Estimates, from a fitted model

Here, Cd5.33CoSn0.67O8 has an ML-estimated band-gap energy of 1.73 eV.
The ML-estimated volume per atom of Tb2Ag5Pd5 is 18.19 Å^3 (room temperature).
MnH2C2N4 is associated with an ML-estimated average volume per atom of 11.19 Å³.
Caption: CoH3 unit cell. ML-estimated bulk modulus K: 111 GPa.
Q: What is the ML-estimated static permittivity of P4N6O?
A: 6.0.
Q: What is the ML-estimated high-frequency relative permittivity of In0.22Ga0.78N (P63mc)?
A: 5.2.
fwiw the ML-estimated electronic dielectric constant of Tl3PtBr5 is 5.5
Sm2Hf2O7's room-temperature ML-estimated energy gap is 4.70 electron volts.
Right, the ML-estimated energy gap of Na2.8Y0.96Nb0.04Cl6 is 5.37 eV.
Cs0.99Rb0.01Br's room-temperature ML-estimated volume per atom is 39.3 Å³.
Zn0.5Mg0.5Bi2O4 [P42/mbc]'s room-temperature ML-estimated unit-cell parameter c is 6.33 Å.
So the ML-estimated highest phonon frequency of KBaYSn2S5 is 311 cm⁻¹.